Read every value below as a machine-learned estimate of what the stated method would give, not as a calculation or measurement. Some random noise has been added.

If surrogate hybrid DFT (HSE06) is used for the (Co$_{\mathrm{i}}$ + P$_{\mathrm{Zr}}$) complex in hafnium zirconate (Pc, an ordered alloy), the resulting E$_{b}$ for neutral pair from neutral constituents (positive = bound) is about 3.0 eV.
Turning to a bismuth–hafnium defect pair (Bi_O–Hf_i) in tetragonal stannous oxide, the surrogate hybrid DFT (HSE06) E_bind for neutral pair from neutral constituents (> 0 is attractive) amounts to 0.4 eV.
For the complex formed by an interstitial C atom and Ca substituting for Sn (C(i)–Ca(Sn)) in cassiterite (SnO2), the binding energy (positive if they attract) (between neutral defects) at the surrogate hybrid DFT (HSE06) level of theory is 4.0 eV.
At the surrogate hybrid DFT (HSE06) level, the pairing energy (neutral defects, energy released on pairing) for a vacancy of O next to Ca on Ti's site in tetragonal SrTiO3 (I4/mcm) is 4.7 eV.
In the case of a defect pair of a beryllium-for-indium substitution and a sulfur-for-arsenic substitution in CuAu-I ordered InGaAs2 (P-4m2, no. 115, ordered alloy), the binding energy (positive if they attract) (between neutral defects) from surrogate hybrid DFT (HSE06) is 0.9 eV.
Modelling N on O's site next to Se on O's site in ceria (CeO2) (Fm-3m) with surrogate hybrid DFT (HSE06), one finds that the binding energy (positive if they attract) (between neutral defects) is -0.1 eV.
Surrogate hybrid DFT (HSE06) predicts the binding energy (positive if they attract) (between neutral defects) for interstitial Na next to interstitial vanadium in bixbyite In2O3 (Ia-3) to be 0.1 eV.
Density functional theory with surrogate hybrid DFT (HSE06) puts the binding energy Eb (neutral defects, energy released on pairing) for interstitial Cl next to interstitial Li in zinc-blende ZnS (F-43m) at 2.44 eV.
